Estimates from a network trained on simulations.

With ML-r2SCAN, we obtain for PtScNbO6 (P42nm) (at 300 K) a κ_lat without phonon-isotope scattering of 12.5 W m-1 K-1.
Calculations on a V3Bi gate electrode on HfO2, with 7 O/nm² at the interface with ML-r2SCAN (remark: a learned potential made the glass; this method failed a lab check) yield an effective work function of 4.24 eV.